Output of a DFT surrogate for materials that may not exist.

monoclinic RuZr2Si2 (C2/m) / ML-r2SCAN meta-GGA / interband ε_2 at 0.5 eV: 51